Learned estimates of DFT results for possibly hypothetical materials (not calculations):

Crystal; Theory; Remark; Electron barrier from the first layer into the second [eV]
In₀.₂₅Ga₀.₇₅As₀.₃₁₂₅Sb₀.₆₈₇₅/AlAs₁₋ₓSbₓ (x = 0.5) heterostructure (substrate: InP(001)); ML-HSE06 with spin–orbit coupling; this method failed a lab check; 0.37